Machine-learning estimates for possibly hypothetical materials (not simulated directly)

Calculations on Mn₃Pd₁₇ in Fd3̄m with ML-DFT (r2SCAN) yield an interband imaginary permittivity ε″ at 0.75 eV of 52. With ML-DFT (r2SCAN), we obtain for MoAl₃ in Pm3̄m an interband imaginary permittivity ε″ at 0.75 eV of 22.7. With ML-r2SCAN+rVV10, we obtain for Pd2Y3S in C2/m an interband imaginary permittivity ε″ at 0.75 eV of 40.7. Calculations on ScIr₂Ga₃ in P6/mmm with ML-DFT (r2SCAN) yield an interband imaginary permittivity ε″ at 0.75 eV of 34.0.